formula, space group, system, method, result
cubic Pd₃CaSe₄, Pm3̄n, "v_Se×, in the selenium-rich limit", ML-r²SCAN, formation energy 2.43 eV
orthorhombic GaPdLiO₄, Imma, -, ML-r²SCAN, mean electron effective mass 0.83 m_e